Predictions of a model fitted to DFT for materials that may not exist (not simulated directly)

Formula	Space group	Theory	Electron density-of-states effective mass [mₑ]
LaV7Cu4O23	C2	ML-r2SCAN	9.6
Na2SnBr6	#225	ML-r²SCAN+rVV10	0.43
Ag2GeTeO6	R3	ML-r²SCAN+U+rVV10	0.266
K2PbO3	C2/m	ML-r2SCAN	0.41
La15GdO24	#5	ML-r2SCAN	0.56
Rb4AgBr3	#65	ML-r²SCAN+rVV10	1.15
LiCd2GaO4	#82	ML-r²SCAN+rVV10	0.252
Ra2FeNbO6	#40	ML-r²SCAN+U	2.9